formula, method, remark, electron barrier from the first layer into the second [eV]
InAs/In0.4375Ga0.5625As0.25P0.75 on GaSb(001), ML-HSE06 + spin-orbit coupling, this method failed a lab check, 0.41
interface of CdSe with Hg0.6875Zn0.3125Te on a (001) InP substrate, ML-HSE06 + spin-orbit coupling, this method failed a lab check, 0.13
interface of Al0.875Ga0.125As0.25P0.6875Sb0.0625 with Al0.375Ga0.625P on a (001) GaP substrate, ML-HSE06 + spin-orbit coupling, this method failed a lab check, 0.35
GaAs/Hg0.6875Zn0.3125S0.875Te0.125 on InP(001), ML-HSE06 + spin-orbit coupling, this method failed a lab check, -0.64
interface of AlAs0.75P0.25 with In0.25Al0.5625Ga0.1875As on a (001) GaAs substrate, ML-HSE06 + spin-orbit coupling, this method failed a lab check, 0.28
interface of In0.0625Al0.9375As0.6875Sb0.3125 with Al0.0625Ga0.9375As0.4375P0.5625 on a (001) InP substrate, ML-HSE06 + spin-orbit coupling, this method failed a lab check, -0.33
interface of In0.5625Al0.1875Ga0.25As with Al0.75Ga0.25As0.5Sb0.5 on a (110) In0.25Ga0.75As substrate, ML-HSE06 + spin-orbit coupling, this method failed a lab check, 0.46
interface of In0.6875Ga0.3125As with In0.8125Al0.1875As0.125P0.875 on a (001) GaAs0.25Sb0.75 substrate, ML-HSE06 + spin-orbit coupling, this method failed a lab check, 0.62
interface of Si0.21875Ge0.78125 with AlAs0.875P0.125 on a (110) Si substrate, ML-HSE06 + spin-orbit coupling, this method failed a lab check, -0.17
interface of Ge0.875Sn0.125 with Si0.53125Ge0.46875 on a (001) Ge substrate, ML-HSE06 + spin-orbit coupling, this method failed a lab check, -0.30
interface of In0.125Al0.875As0.0625P0.9375 with In0.375Ga0.625As on a (001) AlAs0.75Sb0.25 substrate, ML-HSE06 + spin-orbit coupling, this method failed a lab check, -0.25
interface of In0.875Ga0.125As with In0.1875Al0.75Ga0.0625As0.8125Sb0.1875 on a (001) InP substrate, ML-HSE06 + spin-orbit coupling, this method failed a lab check, 1.03
interface of MgSe with Zn0.1875Mg0.8125Se on a (001) InP substrate, ML-HSE06 + spin-orbit coupling, this method failed a lab check, -0.14
interface of AlN with In0.0625Al0.0625Ga0.875N on a (0001) GaN substrate, ML-HSE06 + spin-orbit coupling, this method failed a lab check, -1.47
interface of GaSb with In0.25Al0.75Sb on a (110) GaSb substrate, ML-HSE06 + spin-orbit coupling, this method failed a lab check, 0.37
interface of In0.6875Al0.3125P with In0.375Al0.625As0.4375Sb0.5625 on a (001) GaAs0.3125Sb0.6875 substrate, ML-HSE06 + spin-orbit coupling, this method failed a lab check, 0.30
Zn0.375Cd0.625Se/GaAs0.5625P0.4375 on InP(001), ML-HSE06 + spin-orbit coupling, this method failed a lab check, 0.31
interface of In0.3125Al0.6875N with Al0.875Ga0.125N on a (10−10) GaN substrate, ML-HSE06 + spin-orbit coupling, this method failed a lab check, 1.17
GaAs0.5625Sb0.4375/In0.1875Ga0.8125As on InP(001), ML-HSE06 + spin-orbit coupling, this method failed a lab check, -0.32
interface of InAs0.0625P0.9375 with In0.8125Ga0.1875As0.3125P0.6875 on a (001) InP substrate, ML-HSE06 + spin-orbit coupling, this method failed a lab check, -0.08
Al0.8125Ga0.1875As0.75Sb0.25/In0.25Al0.75P on GaP0.75Sb0.25(001), ML-HSE06 + spin-orbit coupling, this method failed a lab check, -0.14
interface of In0.6875Ga0.3125As with AlSb on a (110) Al0.375Ga0.625As substrate, ML-HSE06 + spin-orbit coupling, this method failed a lab check, 0.28
interface of In0.1875Al0.3125Ga0.5As0.375P0.625 with Zn0.6875Cd0.3125S on a (110) Ge substrate, ML-HSE06 + spin-orbit coupling, this method failed a lab check, -0.51
interface of AlP with Al0.5Ga0.5As0.6875P0.3125 on a (110) Ge substrate, ML-HSE06 + spin-orbit coupling, this method failed a lab check, 0.46
In0.25Ga0.75As/In0.3125Ga0.6875P on In0.3125Ga0.6875As0.5P0.5(001), ML-HSE06 + spin-orbit coupling, this method failed a lab check, 0.50
GaAs/In0.125Ga0.875P on GaAs(001), ML-HSE06 + spin-orbit coupling, this method failed a lab check, 0.14
interface of GaAs0.5625P0.4375 with Si0.15625Ge0.75Sn0.09375 on a (001) GaP0.5625Sb0.4375 substrate, ML-HSE06 + spin-orbit coupling, this method failed a lab check, -0.19
interface of Al0.8125Ga0.1875P0.375Sb0.625 with AlP on a (001) GaAs0.3125P0.6875 substrate, ML-HSE06 + spin-orbit coupling, this method failed a lab check, 0.00
interface of ZnSe with Zn0.625Cd0.375S on a (001) GaAs substrate, ML-HSE06 + spin-orbit coupling, this method failed a lab check, -0.26
interface of MgSe with Zn0.1875Mg0.8125Se on a (001) InAs0.125P0.875 substrate, ML-HSE06 + spin-orbit coupling, this method failed a lab check, -0.15
interface of In0.4375Al0.375Ga0.1875As with AlAs on a (001) InAs substrate, ML-HSE06 + spin-orbit coupling, this method failed a lab check, 0.33
In0.4375Al0.5625As0.375P0.625/ZnS0.375Se0.625 on GaP0.25Sb0.75(110), ML-HSE06 + spin-orbit coupling, this method failed a lab check, -0.37